Estimated by a model fitted to DFT

We ran ML-predicted r2SCAN+rVV10 on a PtSe₂ (0001)/MgPd (110) junction and found that its work of separation is 1.26 J/m^2.